Machine-learning estimates, not calculations

alpha-quartz GeO2, Ca dopant on a Ge site neighboring a P dopant on a Ge site by ML-HSE06 hybrid DFT (remark: shallow levels aren't counted) -> ε(+1/0) − Ev 1.66 eV
4H-SiC, vacancy-assisted diffusion of substitutional N on C sites, q = +3 by estimated r2SCAN meta-GGA -> migration barrier 4.48 eV
InP, Cl dopant on a P site neighboring a Nb dopant on an In site by surrogate HSE06 hybrid DFT (remark: shallow levels aren't counted) -> ε(+3/+2) − Ev 0.04 eV
GaAs, In dopant on a Ga site neighboring a Sc dopant on a Ga site by ML-HSE06 hybrid DFT -> binding energy Eb (positive if bound) for EF at midgap -0.01 eV
theta-Al2O3, Si dopant on an Al site neighboring N at an interstitial site by estimated HSE06 hybrid DFT -> binding energy Eb (positive if bound) for Si_Al^+1 + N_i^0 → (Si_Al-N_i)^+1 0.15 eV
GaN, nitrogen divacancy by estimated HSE06 hybrid DFT (remark: shallow levels aren't counted) -> ε(+4/+2) − Ev 0.1 eV
CdTe, F dopant on a Te site neighboring O at an interstitial site by ML-predicted HSE06 hybrid DFT -> binding energy Eb (positive if bound) for EF at the CBM 0.69 eV
Si, substitutional Ag dopant neighboring Na at an interstitial site by ML-predicted HSE06 hybrid DFT -> binding energy Eb (positive if bound) for neutral defects 1.14 eV
m-ZrO2, Ba dopant on a Zr site neighboring Cr at an interstitial site by ML-estimated HSE06 hybrid DFT -> binding energy Eb (positive if bound) for Ba_Zr^-2 + Cr_i^0 → (Ba_Zr-Cr_i)^-2 0.39 eV
monoclinic HfO2 [P21/c], Sn on Hf's site next to interstitial N by surrogate HSE06 hybrid DFT (remark: shallow levels aren't counted) -> ε(−1/−3) − Ev 3.67 eV
2H-WSe2, B dopant on a W site neighboring Li at an interstitial site by estimated HSE06 hybrid DFT (remark: shallow levels aren't counted) -> ε(0/−1) − Ev 0.27 eV
hexagonal La2O3 [P-3m1], Fe on La's site next to Ti on La's site by ML-HSE06 hybrid DFT -> binding energy Eb (positive if bound) for EF at the CBM 0.16 eV
AlN, Mn dopant on an Al site neighboring a S dopant on a N site by ML-predicted HSE06 hybrid DFT -> binding energy Eb (positive if bound) for Mn_Al^+1 + S_N^+1 → (Mn_Al-S_N)^+2 -0.17 eV
AlAs, K dopant on an Al site neighboring an O dopant on an As site by surrogate HSE06 hybrid DFT (remark: shallow levels aren't counted) -> ε(0/−1) − Ev 0.72 eV
monoclinic Ga2O3, N dopant on an O site neighboring a Ni dopant on a Ga site by ML-predicted HSE06 hybrid DFT -> binding energy Eb (positive if bound) for N_O^+4 + Ni_Ga^+1 → (N_O-Ni_Ga)^+5 0.71 eV
tetragonal SrTiO3, F_i migration, q = +1 by estimated r2SCAN meta-GGA -> migration barrier 1.74 eV
wurtzite BeO, Br_i migration, q = -1 by ML-r2SCAN meta-GGA -> migration barrier 1.82 eV
MgO [Fm-3m], B on Mg's site next to interstitial Be by ML-estimated HSE06 hybrid DFT -> binding energy Eb (positive if bound) for B_Mg^-2 + Be_i^0 → (B_Mg-Be_i)^-2 3.57 eV
ZnO, Sn dopant on a Zn site neighboring a Zr dopant on a Zn site by surrogate HSE06 hybrid DFT -> binding energy Eb (positive if bound) for Sn_Zn^+1 + Zr_Zn^+2 → (Sn_Zn-Zr_Zn)^+3 -0.9 eV
β-Si3N4 [P63/m, #176], Sn dopant on a Si site neighboring a Ti dopant on a Si site by surrogate HSE06 hybrid DFT -> binding energy Eb (positive if bound) for Sn_Si^0 + Ti_Si^0 → (Sn_Si-Ti_Si)^0 -0.02 eV
diamond (C), substitutional Mn dopant neighboring a substitutional O dopant by ML-predicted HSE06 hybrid DFT -> binding energy Eb (positive if bound) for neutral defects 4.63 eV
2H-MoS2 [P63/mmc, #194], O dopant on a S site neighboring Li at an interstitial site by ML-predicted HSE06 hybrid DFT -> binding energy Eb (positive if bound) for O_S^0 + Li_i^+1 → (O_S-Li_i)^+1 0.09 eV
cubic CaF2, Mo dopant on a Ca site neighboring a missing F atom by ML-predicted HSE06 hybrid DFT (remark: shallow levels aren't counted) -> Ec − ε(+2/+1) 3.97 eV
bixbyite In2O3 [Ia-3], Cl on O's site next to interstitial Ni by surrogate HSE06 hybrid DFT -> binding energy Eb (positive if bound) for Cl_O^+1 + Ni_i^+2 → (Cl_O-Ni_i)^+3 -0.75 eV
alpha-quartz SiO2, Hf dopant on a Si site neighboring Be at an interstitial site by ML-HSE06 hybrid DFT -> binding energy Eb (positive if bound) for Hf_Si^-1 + Be_i^0 → (Hf_Si-Be_i)^-1 0.63 eV
cubic BN [F-43m, #216], S dopant on a N site neighboring Ni at an interstitial site by estimated HSE06 hybrid DFT -> binding energy Eb (positive if bound) for neutral defects 1.71 eV
monoclinic HfZrO4 [Pc, #7], In dopant on a Zr site neighboring H at an interstitial site, ordered alloy by surrogate HSE06 hybrid DFT -> binding energy Eb (positive if bound) for In_Zr^-1 + H_i^+1 → (In_Zr-H_i)^0 0.37 eV
cubic Sc2O3 [Ia-3, #206], Cr at an interstitial site neighboring N at an interstitial site by estimated HSE06 hybrid DFT (remark: shallow levels aren't counted) -> ε(+2/+1) − Ev 2.04 eV
rutile TiO2, Mo_i migration, q = +2 by estimated HSE06 hybrid DFT -> migration barrier 1.77 eV
cubic Y2O3 [Ia-3, #206], Cl dopant on an O site neighboring a Cl dopant on an O site by ML-estimated HSE06 hybrid DFT -> binding energy Eb (positive if bound) for Cl_O^+1 + Cl_O^+1 → (Cl_O-Cl_O)^+2 0.08 eV
Si2N2O [Cmc21], Be on Si's site next to S on N's site by estimated HSE06 hybrid DFT -> binding energy Eb (positive if bound) for neutral defects 6.37 eV
Ge, substitutional S dopant neighboring Li at an interstitial site by ML-estimated HSE06 hybrid DFT -> binding energy Eb (positive if bound) for S_Ge^0 + Li_i^+1 → (S_Ge-Li_i)^+1 0.61 eV